ML-r2SCAN predicts that MgGe2B12 (C2/m) has an effective mass (holes) of 0.89 m_0.
ML-r2SCAN+rVV10 gives Li3LuBr6 (C2) an effective mass (holes) of 1.94 m_0.
ML-r2SCAN gives Ca2TeO5 (P2_1/c) an effective mass (holes) of 7.3 m_0.
ML-r2SCAN predicts that CeAlH6 (R-3m) has an effective mass (holes) of 6.9 m_0.
ML-r2SCAN+rVV10 gives K3Y3TeS8 (R-3m) an effective mass (holes) of 1.26 m_0.
ML-r2SCAN+U predicts that Sr2CrNbO6 (Fm-3m) has an effective mass (holes) of 2.68 m_0.
ML-r2SCAN predicts that BaPr2MgS5 (I4/mcm) has an effective mass (holes) of 0.88 m_0.
ML-r2SCAN+U+rVV10 predicts that Fe3Nb2S4Br4 (Cmce) has an effective mass (holes) of 5.2 m_0.
ML-r2SCAN+U gives Ca3FeCoGe3S12 (Ia-3) an effective mass (holes) of 5.0 m_0.
ML-r2SCAN+rVV10 predicts that K3Sc3US8 (R-3m) has an effective mass (holes) of 11.8 m_0.
ML-r2SCAN predicts that BaB2GeO5 (P4/mbm) has an effective mass (holes) of 2.15 m_0.
ML-r2SCAN+rVV10 predicts that RbTlI3 (P-1) has an effective mass (holes) of 1.24 m_0.
ML-r2SCAN gives Sr2LaCu3O6 (P4/mmm) an effective mass (holes) of 1.64 m_0.
ML-r2SCAN+rVV10 predicts that AgC12N2H8Br (C2) has an effective mass (holes) of 3.09 m_0.
ML-r2SCAN gives SrPr2Sc2O7 (I4/mmm) an effective mass (holes) of 1.98 m_0.
ML-r2SCAN, averaged at 300 K, over all directions predicts that CaLaSiPS6 (R3) has an average effective mass of holes of 2.78 m_0.
ML-r2SCAN+rVV10 predicts that Cs3BS4·H2O (P2_1/c) has an effective mass (holes) of 7.9 m_0.
ML-r2SCAN predicts that CaY2PdO5 (P4/mbm) has an effective mass (holes) of 2.76 m_0.
ML-r2SCAN+U predicts that RbK2AcCr2O8 (C2) has an effective mass (holes) of 8.3 m_0.
ML-r2SCAN+rVV10 gives RbYPo2 (R-3m) an effective mass (holes) of 0.44 m_0.
ML-r2SCAN predicts that MnAsS2At (P2_1/m) has an effective mass (holes) of 0.95 m_0.
ML-r2SCAN+rVV10 predicts that CsNa2TlF6 (Cm) has an effective mass (holes) of 11.6 m_0.
ML-r2SCAN gives Rb3IBr2Cl8F4 (P2_12_12_1) an effective mass (holes) of 8.7 m_0.
ML-r2SCAN+rVV10 predicts that Ba2Ag4Te3S (I41/amd) has an effective mass (holes) of 0.64 m_0.